Machine-learning estimates, not calculations

crystal & symmetry & case & theory & remark & result \\
\hline
HfO2 & Pca21 & Lu on Hf's site next to Ta on Hf's site & ML-predicted HSE06 hybrid DFT & shallow levels aren't counted & trap level Et − Ev (1-/0) 4.82 eV \\
θ-Al2O3 & C2/m & Ca on Al's site next to interstitial Cr & ML-estimated HSE06 hybrid DFT & - & complex binding energy (> 0 is attractive) for EF at the CBM 0.19 eV \\
SiC & #186 & diffusion of C-site Re via C vacancies, 4H, q = +1 & estimated r2SCAN meta-GGA & - & migration barrier 5.13 eV \\
beta-Ga2O3 & - & V_Ga-O_i complex & estimated HSE06 hybrid DFT & shallow levels aren't counted & trap level Et − Ev (1+/2+) 1.04 eV \\
GeO2 & #136 & Mn diffusing interstitially, rutile, q = +1 & ML-HSE06 hybrid DFT & - & migration barrier 0.7 eV \\
AlN & - & Mn_Al-H_i complex & ML-predicted HSE06 hybrid DFT & shallow levels aren't counted & trap level Et − Ev (0/1+) 1.53 eV \\